Rough figures, taken from calculations and perturbed at random

We ran approximate HSE06 on F substituting for O paired with Hf on the Al site in theta-Al2O3 and found that its complex binding energy, F_O(+1) + Hf_Al(-1) → F_O–Hf_Al(0) is 1.51 eV.
We ran approximate HSE06 on substitutional C on the O site paired with one As atom in place of a host Si atom at nearest-neighbour distance in alpha-quartz SiO2 (remark: As_Si–C_O(-3) has rearranged away from the named sites; the host may rearrange around As_Si–C_O(-3); As_Si–C_O(-3) may not be converged; As_Si–C_O can rearrange into a lower defect) and found that its thermodynamic -1/-3 level above the valence band is 6.98 eV.
We ran approximate HSE06 on Zn on Ga's site next to a vacancy of Ga in β-Ga2O3 (remark: Zn_Ga–v_Ga(+1) can rearrange into a lower defect; the host may rearrange around Zn_Ga–v_Ga(+1); Zn_Ga–v_Ga can rearrange into a lower defect) and found that its ε(+1/0) measured down from the conduction band edge is 2.78 eV.
We ran approximate HSE06 on a complex of a Sc_Hf substitution and Sr at a Hf site in HfZrO4 (space group Pc) (an ordered alloy) and found that its binding energy at E_F = mid-gap is -0.02 eV.
When vacancy-assisted C on Ge sites (with V_Ge) in charge state -2 in Ge (space group Fd-3m) (diamond-cubic) is calculated with approximate r2SCAN, the diffusion barrier (in all three dimensions) is 1.94 eV.
We ran approximate HSE06 on S substituting for O as a nearest neighbour of the C-on-O substitution in monoclinic HfO2 (remark: a level of C_O–S_O may be missing) and found that its binding energy (positive if they attract) (C_O(-2) + S_O(0) → C_O–S_O(-2)) is 0.32 eV.
We ran approximate HSE06 on the C_P-Sn_In complex in zinc-blende InP (space group F-43m) and found that its binding energy with the Fermi level at the conduction band's bottom is 0.75 eV.
We ran approximate HSE06 on the 1NN complex of one Al atom in place of a host Ga atom with substitutional As on the N site in wurtzite GaN and found that its binding energy (positive if they attract) (Al_Ga(0) + As_N(0) → Al_Ga–As_N(0)) is -0.3 eV.
We ran approximate HSE06 on Al(i) in the +3 charge state in HfSiO4 (zircon-type) and found that its energy barrier for diffusion (excluding formation) (along [0 0 1]) is 0.78 eV.
When Al at a site normally held by Ti paired with Sc substituting for Ti at nearest-neighbour distance in tetragonal SrTiO3 is calculated with approximate HSE06 (remark: sensitive to the host's soft mode; the perfect host can distort, which the reference lacks; the host may rearrange around Al_Ti–Sc_Ti(0)), the 0/-2 charge-state transition energy above the VBM is 0.63 eV.
When F on O's site next to Ga on Mg's site in rock-salt MgO is calculated with approximate HSE06, the pair binding energy (F_O(+1) + Ga_Mg(+1) → F_O–Ga_Mg(+2)) is -1.06 eV.
We ran approximate HSE06 on a complex of Cl replacing a C atom and a F atom at an interstitial site in 4H-SiC (space group P63mc) and found that its stabilization energy of the pair in Cl_C(0) + F_i(-1) → Cl_C–F_i(-1) is 0.88 eV.